Values estimated by a neural network for possibly hypothetical materials (not calculations):

Q: What does ML-HSE give for amorphous Y34Mg28Al23Ti15 oxynitride with 31% N (remark: a learned potential made the glass)?
A: The estimated gap with tail states is 3.55 eV.

Q: What does ML-r²SCAN+rVV10 give for the (10-1) surface of Cs4GeTe6 (P21/c) (from the bulk band edges)?
A: The ionization energy is 3.78 eV.